Neither calculated nor measured, every value below is a machine-learned model's estimate of what the named method would find. Some random noise has been added.

Entry for molybdenum(110) on tantalum(V) nitride (110) (pseudobrookite structure) with hydrogen at an areal density of 3.6 nm^-2 where the two meet (remark: this method failed its lab check): estimated r2SCAN+rVV10 interfacial work of separation (both surfaces relaxed, impurity retained by the one that binds it more strongly) = 2.3 J m⁻².
The estimated r2SCAN value of the interface segregation energy (referenced to the dopant inside the semiconductor, negative if the best interface site attracts it) for one zinc atom in place of a host Si atom at the interface between platinum and silicon(111) (remark: an idealized interface) is -1.7 eV.
Property: dopant segregation energy (positive if the dopant prefers the semiconductor interior to every interface site); system: indium substituting for Si at the strontium/SiGe(100) interface (remark: an idealized interface); estimated r2SCAN value: -1.6 eV.
The estimated HSE06 value of the binding energy E_b (neutral pair from neutral constituents, isolated defects minus complex) for the S–C complex (S_{Si}–C_{Si}) in zinc-blende Si0.5Ge0.5 (F-43m, long-range-ordered alloy) is 0.4 eV.
Next is the O-Cl pair (O_P–Cl_i) in zinc-blende GaP (F-43m), where estimated HSE06 puts the binding energy (positive if they attract) (between neutral defects) at 3.36 eV.
In the case of an extra platinum atom between lattice sites at the interface between Zr0.6Tm0.4O1.54N0.17 and silicon(100) (remark: an idealized interface; a learned potential made the glass), the segregation energy per atom (most stable interface position minus a position inside the semiconductor) from estimated r2SCAN is -0.72 eV.
We consider a palladium interstitial next to lithium at a substitutional site in Ge (germanium), for which the estimated HSE06 association energy for neutral defects (> 0 is attractive) is 2.1 eV.
In the estimated r2SCAN+rVV10 description of CuPd(110) in contact with PtCoO2(01-12) (delafossite structure) across an interface containing hydrogen impurities at 5.8e14 cm⁻² (remark: this method has passed no lab check, and failed one on pairs that react), the work of adhesion (energy per area to part the interface into relaxed surfaces, leaving the impurity where the energy is lower) is 1.9 J m⁻².
The impurity-modified work of separation for tin(100) on zirconium silicate (100) (zircon structure) with fluorine at a dose of 1.3e15 cm^-2 where the two meet (remark: not checked against measurements), according to estimated r2SCAN, is 0.93 J m⁻².
The estimated r2SCAN relaxed separation work for tantalum(110) on hafnium oxide (110) (polar orthorhombic hafnia structure) with 10.9 boron atoms per square nanometre where the two meet (remark: not checked against measurements) is 1.25 J m⁻².
Question: For thallium(0001)/ditungsten carbide (111) (ζ-Fe2N structure) with fluorine impurities at 1.1e15 cm⁻² between film and substrate (remark: not checked against measurements), what is the relaxed work of adhesion in estimated r2SCAN? Answer: 0.8 J m⁻².
[estimated HSE06] The interstitial trapping energy for the complex formed when boron at an interstitial site joins a dopant-vacancy complex of composition C2V in Si-I (remark: all defects neutral) is about 5.3 eV.
The estimated r2SCAN prediction for the best-site segregation energy (interface minus semiconductor interior) of the W_i defect at the germanium(100) face beneath a layer of yttrium diboride (remark: an idealized interface) is -2.8 eV.
In the case of one zinc atom in an interstitial position where CuAl (relaxed from COD 9017528) meets silicon(100) (remark: an idealized interface), the interface segregation energy from estimated r2SCAN is -1.61 eV.
Going by estimated HSE06, the binding energy (positive if they attract) (between neutral defects) for a $\mathrm{Ta_{Al}}$-$\mathrm{P_{Al}}$ pair in zinc-blende AlAs should be 1.3 eV.
Using estimated r2SCAN, we find that the interfacial dopant segregation energy for an interstitial manganese atom at the interface between scandium (hcp) and SiGe(100) (remark: an idealized interface) is about -1.62 eV.
For reference, the estimated r2SCAN bulk-to-interface segregation energy for sodium at an interstitial site at the boundary between SiGe(100) and a film of Al0.6Hf0.4O1.7 (remark: an idealized interface; a learned potential made the glass) is -3.0 eV.
Estimated r2SCAN puts the dopant segregation energy for carbon on the Si sublattice at an interface site in the copper dialuminide/silicon(100) stack (remark: an idealized interface) at about -0.6 eV.
